A fitted model's guesses (not calculations)

[ML-r2SCAN] ZnIr5Al6 [P2_1/c, No. 14]: CIELAB lightness L* = 75.4
[ML-r2SCAN] CdPd3S4 [Pm-3n, No. 223]: CIELAB lightness L* = 72.5
[ML-r2SCAN] ZrNb2Ru [Immm, No. 71]: CIELAB lightness L* = 82.6
[ML-r2SCAN] Ti8O2N3 [C2/m, No. 12]: CIELAB lightness L* = 79.3
[ML-r2SCAN] Sr2Au2In [P4/mbm, No. 127]: CIELAB lightness L* = 78.6
[ML-r2SCAN] La6CuAu5 [Immm, No. 71]: CIELAB lightness L* = 82.0
[ML-r2SCAN] Mg2MnNiPd2Al2 [P-4m2, No. 115]: CIELAB lightness L* = 75.3
[ML-r2SCAN] Ti2Tc2Ni [I4/mmm, No. 139]: CIELAB lightness L* = 81.2
[ML-r2SCAN] Y2LuS [R-3m]: CIELAB lightness L* = 74.0
[ML-r2SCAN] Mg2MnGa3 [P6_3/mmc, No. 194]: CIELAB lightness L* = 84.4
[ML-r2SCAN] LaZnCuSn2Pt [P63/mmc]: CIELAB lightness L* = 79.1
[ML-r2SCAN] Ni4AlMg2 [P2_1/m, No. 11]: CIELAB lightness L* = 80.3
[ML-r2SCAN] LaIr2Al9 [P6/mmm, No. 191]: CIELAB lightness L* = 80.7
[ML-r2SCAN] Ti4COS2 [P-3m1, No. 164]: CIELAB lightness L* = 78.0
[ML-r2SCAN] LaThGe2 [Pnma, No. 62]: CIELAB lightness L* = 75.1
[ML-r2SCAN+rVV10] AgTe [Fm-3m]: CIELAB lightness L* = 72.9